Estimates, from a fitted model

# ML-estimated thermal conductivity [W/(m K)]; ML-estimated Young's modulus E [gigapascals]; ML-estimated highest Raman-active frequency [cm-1]; ML-estimated bulk modulus B [gigapascals]; ML-estimated atomic volume Ω [Å³]
YbZn2Bi2 = 1.92, 49.7, 160, 46.0, 27.3
Ba3La4Nb2O14 = 1.13, 129, 740, 101, 15.95
Ti4.6968Y0.2472O2.824Al0.232 = 4.14, 227, 570, 184, 12.46
CeAs2O8N2 = 2.52, 49.5, 1300, 36.9, 15.80
Ba0.76Ca0.24F2 = 2.62, 73, 340, 62, 17.72
SrCr6S8 = 1.60, 97, 370, 70, 17.55
TlBSe2 = 0.92, 33.4, 830, 28.6, 23.1
Ta9I3N16 = 7.5, 163, 880, 110, 15.00
Sm3Ho4Tl3S12 = 1.15, 70, 290, 54, 25.6
PrInS3 = 1.12, 78, 330, 75, 22.5
SrFCaBiS3 = 1.00, 67, 350, 49.6, 23.0
triclinic H4PbAuO5F [P-1] = 1.35, 41.3, 2400, 36.0, 11.35
In3Ga4Au3O15 = 5.0, 163, 740, 160, 12.08
Ca3Bi2Te6 = 0.95, 51, 170, 36.9, 33.0
NaNiSb = 15.2, 51, 240, 44.9, 21.5
KAgTe = 1.03, 35.8, 140, 25.7, 30.5